Estimated by a model fitted to DFT

According to ML-r2SCAN, W_C + V_C complex in the -1 charge state in SiC [F-43m] (3C) has an activation energy for migration of 4.48 eV.
At the ML-estimated HSE06 level, the +3 state of Pd_int in Al2O3 (corundum) shows a kinetic barrier to long-range diffusion of 3.31 eV.
At the ML-predicted r2SCAN level, Ru interstitial with charge 0 in ZrO2 [P42/nmc] (tetragonal) shows a hopping barrier for long-range diffusion of 1.5 eV.
According to ML-estimated HSE06, the -1 state of vacancy-mediated Y_Zn (V_Zn partner) in ZnS (zinc-blende) has a hopping barrier for long-range diffusion of 1.59 eV.
According to surrogate r2SCAN, the +2 state of the interstitial W atom in zinc-blende GaSb has a migration barrier of 1.17 eV.